Approximate values from a learned model for materials that may not exist (not first-principles results):

Task: estimate the ML-DFT (r2SCAN) result for Ba3FeRhO6 (P212121) (remark: without LO-TO splitting).
Answer: top zone-centre optical mode 626 cm-1

Q: What does ML-DFT (r2SCAN) give for Cd in Ir at 800 K?
A: The intergranular segregation free energy is -0.79 eV.

Q: What does ML-DFT (r2SCAN) give for O in Ru at 750 K?
A: The intergranular segregation free energy is -1.43 eV.

Q: What does ML-r2SCAN+rVV10 give for C<sub>12</sub>H<sub>14</sub>CdCl<sub>2</sub>N<sub>2</sub> (P2<sub>1</sub>/c)?
A: The average electron effective mass is 4.3 m_e.

Q: What does ML-DFT (r2SCAN) give for AlPmO<sub>3</sub> (I4/mcm)?
A: The ε<sub>∞</sub> is 4.26.

Q: What does ML-r2SCAN+rVV10 give for a (11-20)-oriented Sb<sub>2</sub>As surface (P-3m1)?
A: The specific surface energy is 0.53 J m-2.

Task: estimate the ML-r2SCAN+rVV10 with HSE06 band edges result for Pbcn CaB2O4(101) on R-3m Bi2Te3(0001).
Answer: valence band discontinuity ΔE<sub>v</sub> (positive if higher in CaB<sub>2</sub>O<sub>4</sub>) -2.96 eV

Q: What does ML-DFT (r2SCAN) give for In<sub>3</sub>RhCa<sub>2</sub> (I4/mmm)?
A: The formation enthalpy is -0.54 eV atom⁻¹.